Q: What does ML-DFT (r2SCAN) give for the (103) surface of Tl3Np2O7 (I4/mmm)?
A: The ionization energy is 4.4 eV.

Q: What does ML-DFT (r2SCAN) give for a (110)-oriented surface of Cd4 Mg1 Sc3 (#139)?
A: The work function is 3.9 eV.

Q: What does ML-hybrid DFT (HSE06) give for Ir on O's site in KBaPrWO6 (F-43m) (remark: further charges may be stable; 4f levels left out)?
A: The transition level above valence band (+1/0) is 2.6 eV.

Task: estimate the ML-r2SCAN+rVV10 result for La4GeBiSe2 (P2/m).
Answer: formation energy -1.7 eV/atom

Q: What does ML-DFT (r2SCAN) give for In2 N3 Sc1 (#36)?
A: The mean lattice thermal conductivity with one isotope of each element at 300 K by the Boltzmann equation in r2SCAN is 40 W/(m K).

Task: estimate the ML-DFT (r2SCAN) result for a (110)-oriented surface of C1 In1 Lu3 (#221).
Answer: work function 2.5 eV

Q: What does ML-DFT (r2SCAN) give for a-ZrO2 with a Ca3Ag overlayer (remark: a learned potential made the glass)?
A: The unrelaxed work of separation is 3.2 J/m².

Task: estimate the ML-r2SCAN+rVV10 result for a film of Al3Sc(111) on Li3PO4(010) (lithiophosphate type) (remark: this method failed a lab check).
Answer: work of separation 0.5 J/m²